# Predictions of a model fitted to DFT (not calculations)

We ran ML-DFT-r2SCAN on Cu and Sn on each other's sites in Cu10Sn7Pb (P-421m) (charge: 0) and found that its swap energy ΔE$_{swap}$ for two nearby atoms is 1.0 eV.
We ran ML-DFT-r2SCAN on a pair of Cu_Ag and Ag_Cu antisite defects in tetragonal Zr$_{6}$CuAg (I4/mmm, no. 139) (charge: 0) and found that its swap energy ΔE$_{swap}$ for two nearby atoms is -0.1 eV.
We ran ML-DFT-r2SCAN on a pair of Ag_Ga and Ga_Ag antisite defects in tetragonal silver gallium sulfide (I-42d, no. 122) (charge: 0) and found that its swap energy ΔE$_{swap}$ for two nearby atoms is 1.8 eV.
When a pair of Ca_Cu and Cu_Ca antisite defects in orthorhombic CaYCu$_{4}$ (Immm, no. 71) (charge: 0) is calculated with ML-DFT-r2SCAN, the swap energy ΔE$_{swap}$ for two nearby atoms is 1.9 eV.